Within ML-r2SCAN+rVV10 and r2SCAN, monoclinic AgBr₆Li₄LuO (space group No. 3) is found to have an Eb (electron polaron) of 81 meV.
Within ML-r2SCAN+rVV10 and r2SCAN, orthorhombic FeHgSe₂ (space group No. 62) is found to have an Eb (electron polaron) of 18 meV.
monoclinic Ac₂OSe₂ (space group No. 12) was studied in ML-DFT (r2SCAN), where its Eb (electron polaron) equals 63 meV.
monoclinic Bi₂SSe₂ (space group No. 12) was studied in ML-DFT (r2SCAN), where its Eb (electron polaron) equals 14 meV.
Mg4ZnS5 (space group I-4m2) was studied in ML-DFT (r2SCAN), where its Eb (electron polaron) equals 45 meV.
Within ML-r2SCAN+rVV10 and r2SCAN, SrMg2Bi2 (space group P-3m1) is found to have an Eb (electron polaron) of 10 meV.
AgCd2AlS4 (space group I-42m) was studied in ML-r2SCAN+rVV10 and r2SCAN, where its Eb (electron polaron) equals 22 meV.
MgCaSe2 (space group P-4m2) was studied in ML-r2SCAN+rVV10 and r2SCAN, where its Eb (electron polaron) equals 40 meV.
Within ML-DFT (r2SCAN), orthorhombic La₂O₅Zn₂ (space group No. 62) is found to have an Eb (electron polaron) of 115 meV.
rhombohedral ordered BaSe₀.₇₅S₀.₂₅ (space group No. 166) was studied in ML-r2SCAN+rVV10 and r2SCAN, where its Eb (electron polaron) equals 54 meV.
monoclinic Br₂O₆Pb₃S₂ (space group No. 15) was studied in ML-DFT (r2SCAN), where its Eb (electron polaron) equals 111 meV.
Rb2Sr2TiTe3O11 (space group P21/m) was studied in ML-DFT (r2SCAN), where its Eb (electron polaron) equals 231 meV.
trigonal Ag₂Al₂Se₆Si (space group No. 149) was studied in ML-DFT (r2SCAN), where its Eb (electron polaron) equals 15 meV.
monoclinic Br₂SSeY₂ (space group No. 9) was studied in ML-r2SCAN+rVV10 and r2SCAN, where its Eb (electron polaron) equals 78 meV.
Ba3SrPt8O8N8 (space group P1) was studied in ML-DFT (r2SCAN), where its Eb (electron polaron) equals 66 meV.
Within ML-DFT (r2SCAN), tetragonal AsBaFZn (space group No. 129) is found to have an Eb (electron polaron) of 32 meV.
orthorhombic O₃PbS₂ (space group No. 61) was studied in ML-DFT (r2SCAN), where its Eb (electron polaron) equals 148 meV.
Within ML-DFT (r2SCAN), wurtzite-stannite Cu₂MnS₄Si is found to have an Eb (electron polaron) of 50 meV.
Within ML-DFT (r2SCAN), AcBS3 (space group P3) is found to have an Eb (electron polaron) of 96 meV.
Within ML-DFT (r2SCAN), Y3AlZn2Sn2O12 (space group P-1) is found to have an Eb (electron polaron) of 120 meV.
Within ML-DFT (r2SCAN), NaY3GeS7 (space group P63) is found to have an Eb (electron polaron) of 62 meV.
Within ML-DFT (r2SCAN), triclinic Ag₂GeSeSrTe₃ (space group No. 1) is found to have an Eb (electron polaron) of 12 meV.
orthorhombic BeS₃Si (space group No. 21) was studied in ML-r2SCAN+rVV10 and r2SCAN, where its Eb (electron polaron) equals 41 meV.
tetragonal AgLa₅Te₈ (space group No. 82) was studied in ML-r2SCAN+rVV10 and r2SCAN, where its Eb (electron polaron) equals 17 meV.
Within ML-r2SCAN+rVV10 and r2SCAN, Si2O3Te (space group P21) is found to have an Eb (electron polaron) of 117 meV.
Within ML-DFT (r2SCAN), tetragonal MgO₄Tb₂ (space group No. 139) is found to have an Eb (electron polaron) of 158 meV.
InP3S9 (space group Cc) was studied in ML-DFT (r2SCAN), where its Eb (electron polaron) equals 76 meV.
orthorhombic O₅Sb₂Te (space group No. 39) was studied in ML-r2SCAN+rVV10 and r2SCAN, where its Eb (electron polaron) equals 139 meV.
BaGa2SnSe6 (space group P1) was studied in ML-r2SCAN+rVV10 and r2SCAN, where its Eb (electron polaron) equals 37 meV.
Within ML-r2SCAN+rVV10 and r2SCAN, orthorhombic RbS₄SiTb (space group No. 19) is found to have an Eb (electron polaron) of 115 meV.
Within ML-r2SCAN+rVV10 and r2SCAN, rhombohedral GaGeSe (space group No. 166) is found to have an Eb (electron polaron) of 2 meV.
Within ML-DFT (r2SCAN), tetragonal AsCd₂La₂O₂P (space group No. 99) is found to have an Eb (electron polaron) of 34 meV.